Properties predicted by machine learning for known or invented materials (not simulated directly):

Within ML-hybrid DFT (HSE06), Cu<sub>2</sub>Ga<sub>10</sub>Sn [No. 69] is found to have a predicted energy gap of 0.00 eV.
Within ML-hybrid DFT (HSE06), ordered Zr<sub>0.5</sub>Ti<sub>0.5</sub>RhSb [No. 6] is found to have a predicted energy gap of 1.45 eV.
thallium(I) phosphate (Tl<sub>3</sub>PO<sub>4</sub>) [No. 173] was studied in ML-hybrid DFT (HSE06), where its predicted energy gap equals 3.48 eV.
Within ML-hybrid DFT (HSE06), Mn<sub>2</sub>Na<sub>3</sub>PuS<sub>6</sub> [No. 12] is found to have a predicted energy gap of 0.00 eV.
Within ML-hybrid DFT (HSE06), IrMo<sub>24</sub>Si<sub>7</sub> [No. 204] is found to have a predicted energy gap of 0.00 eV.
Bi<sub>3</sub>Ga<sub>10</sub>SbZn<sub>2</sub> [No. 36] was studied in ML-hybrid DFT (HSE06), where its predicted energy gap equals 0.00 eV.
ordered CuSe<sub>0.5</sub>S<sub>0.5</sub> [No. 115] was studied in ML-HSE06+D3, where its predicted energy gap equals 0.00 eV.
Ga8V7SbO24 [C2/m] was studied in ML-hybrid DFT (HSE06), where its predicted energy gap equals 1.88 eV.
Within ML-hybrid DFT (HSE06), ordered Cs<sub>0.5</sub>K<sub>0.5</sub>NaS [No. 99] is found to have a predicted energy gap of 3.50 eV.
Within ML-hybrid DFT (HSE06), AlK<sub>5</sub>O<sub>4</sub> [No. 59] is found to have a predicted energy gap of 3.64 eV.
Within ML-hybrid DFT (HSE06), Ba3CrRu4O13 [P-1] is found to have a predicted energy gap of 1.34 eV.
CuTcGaF6 [P42nm] was studied in ML-hybrid DFT (HSE06), where its predicted energy gap equals 1.79 eV.
Within ML-hybrid DFT (HSE06), Bi<sub>3</sub>LaS<sub>12</sub>Ti<sub>3</sub> [No. 2] is found to have a predicted energy gap of 1.59 eV.
Within ML-hybrid DFT (HSE06), Be<sub>3</sub>CdTe<sub>4</sub> [No. 186] is found to have a predicted energy gap of 2.62 eV.
Al<sub>4</sub>CaMgP<sub>8</sub>Si<sub>2</sub> [No. 1] was studied in ML-G0W0 with spin-orbit coupling, where its predicted energy gap equals 2.44 eV.
Within ML-hybrid DFT (HSE06), ordered In<sub>0.5</sub>Ga<sub>0.5</sub>S [No. 11] is found to have a predicted energy gap of 1.97 eV.